## Fm3̄m ThN(100)/F4̄3m GaAs(100) interface
ML-r2SCAN+rVV10 results
remark: this method failed a lab check
separation work: 1.91 J/m^2

## KLa₃N₂ (Pmmn), (011) surface plane
ML-r²SCAN results
E_surf: 0.40 J/m^2

## CrSr₂SbS₆ (C2/m), point defect V(Sb)×, Sb-rich chemical potentials
ML-r2SCAN+U results
energy of formation: 3.58 eV

## YAuS₄ (P1)
ML-r²SCAN results
hole eff. mass: 0.91 m_e